Task: estimate the ML-r2SCAN+rVV10 result for Ca(001)/rutile-type ZnF$_2$(100) (remark: this method failed a lab check).
Answer: work of separation W$_{sep}$ 2.7 J/m2

Q: What does ML-r2SCAN+rVV10 give for Al(001)/ZrO$_2$(101) (tetragonal zirconia type) (remark: this method failed a lab check)?
A: The work of separation W$_{sep}$ is 1.1 J/m2.

Q: What does ML-r2SCAN+rVV10 give for Ce(001)/CuAl2-type Ta$_2$Si(101) (remark: this method failed a lab check)?
A: The work of separation W$_{sep}$ is 3.4 J/m2.

Q: What does ML-r2SCAN+rVV10 give for Ni(001)/orthorhombic perovskite-type NaTaO$_3$(001) (remark: this method failed a lab check)?
A: The work of separation W$_{sep}$ is 1.5 J/m2.